Output of a DFT surrogate:

According to ML-r2SCAN+rVV10, Y2CoGa3 [P63/mmc] has a formation enthalpy of -0.6 eV per atom.

At the ML model of a dielectric-dependent hybrid + SOC level, La0.5Y0.5ScO3/K0.5Na0.5SbO3 on SrTiO3(001) (remark: this method failed a lab check) shows a conduction band step from La0.5Y0.5ScO3 to K0.5Na0.5SbO3 of -4.0 eV.

At the ML-HSE06 level, interstitial Li in RbH [Fm-3m] (remark: further charges may be stable) shows a donor level (0/+1) above Ev of 3.9 eV.

At the ML-HSE06 level, KAl2SbO6 [I4/mmm] shows an estimated band gap Eg of 4.8 eV.

According to ML-HSE06, the (100) surface plane of LaDy2TaO7 [Cmcm] (from the bulk band edges) (remark: 4f levels left out) has an E_vac − E_VBM of 5.2 eV.

At the ML model of a dielectric-dependent hybrid + SOC level, β-In0.5Ga1.5O3/β-Al0.75In0.25GaO3 on β-AlIn0.5Ga0.5O3(−201) (remark: this method failed a lab check) shows a valence band step from β-Al0.75In0.25GaO3 to β-In0.5Ga1.5O3 of 0.2 eV.

According to ML-r2SCAN+rVV10 with HSE06 band edges, an Al(100) contact to 1L SnS2 (remark: this method failed a lab check) has an n-type Schottky barrier of 0.7 eV.

According to ML-r2SCAN+U, the (001) surface plane of Cu2MgO3 [Pmmn] (from the bulk band edges) has an E_vac − E_VBM of 3.8 eV.

According to ML-r2SCAN+rVV10 with HSE06 band edges, a Sc dopant on an As site (Sc_As) in TaAsO4 [Pmna] (defect formation energy minimized over growth conditions) (remark: further charges may be stable) has a formation energy with the Fermi level at midgap of 1.3 eV.

At the ML-r2SCAN level, Yb2Bi [I-42d] shows a B0 of 38 GPa.

According to ML-r2SCAN, a neutral vacant O site (Va_O) in Ac3BiO3 [R3c] (O-rich limit) has an E_f of 6.5 eV.

According to ML-r2SCAN+rVV10, Na2AgSb3Te6 [P-1] has a formation enthalpy of -0.4 eV per atom.

At the ML-r2SCAN level, Ba2ZrGe4O12 [I4/mcm] shows an estimated band gap Eg of 4.0 eV.

At the ML-r2SCAN level, LaLuO3 [R3c] shows a low-frequency dielectric constant of 27.

According to ML-r2SCAN+rVV10 with HSE06 band edges, a CoSi2(111) contact to 1L PtTe2 (remark: this method failed a lab check) has an n-type Schottky barrier of 0.9 eV.

According to an ML model of a learned potential, glassy scandium magnesium silicon oxide (Sc0.44Mg0.43Si0.13O1.35) has a mass density (ρ) of 3.4 g cm⁻³.

At the ML-r2SCAN level, the Zr2Si–InP(110) interface shows a γ_int of 0.0 J/m2.

At the ML-r2SCAN level, the (010) surface of Cu2ZnSiSe2O2 [Pc] shows an E_vac − E_VBM of 5.1 eV.

At the ML-HSE06 + SOC level, InAs/AlAs0.125Sb0.875 on InP(110) (remark: this method failed a lab check) shows a conduction band step from InAs to AlAs0.125Sb0.875 of 0.9 eV.

At the ML-r2SCAN+rVV10 level, a neutral Co vacancy in GeCoS5 [Cmcm] (Co-rich) shows an E_f of 2.2 eV.

According to ML-r2SCAN+rVV10 and HSE06, SnMoO4F2 [P21/m] has an electronic dielectric constant of 3.5.

At the ML-r2SCAN level, Mn2Cr4Pd2S11 [P21] shows a shear modulus of elasticity of 32 GPa.

At the ML-r2SCAN+rVV10 level, Pt(001) on Ta2C(01−12) (anti-CdI2 structure) (remark: this method failed a lab check) shows a work of separation of 5.1 J/m2.

At the ML-r2SCAN level, VMo7 [P4/mmm] shows an electrical resistivity at 300 K of 6 micro-ohm cm.

At the ML-r2SCAN level, the (010) surface plane of InGaTiO5 [Pnma] shows a surface energy γ of 1.0 J/m2.

At the ML-r2SCAN level, the (100) surface plane of SrBe2Te2S [Cc] shows a surface energy γ of 0.4 J/m2.

According to ML-r2SCAN+rVV10, amorphous Ge26Si14Se60 (remark: a learned potential made the glass) has a formation energy per atom (E_form) of -0.3 eV per atom.

According to ML-r2SCAN+rVV10, KTlHgSe3 [Cc] has a B0 of 25 GPa.

According to ML-r2SCAN, Au2Pt7 [Fmmm] has a shear modulus of elasticity of 47 GPa.

According to ML-HSE06, Ba8Li2Np6Se3O21 [R-3] has an electronic dielectric constant of 4.4.

At the ML-r2SCAN+rVV10 level, amorphous Mg93Al7 oxide (remark: a learned potential made the glass) shows a mass density (ρ) of 2.9 g cm⁻³.

At the ML-r2SCAN+rVV10 with HSE06 band edges level, rhombohedral Sb2TeSe2(0001) contacted by tetragonal Pt3Ge(101) (remark: this method failed a lab check) shows an n-type Schottky barrier of -0.1 eV.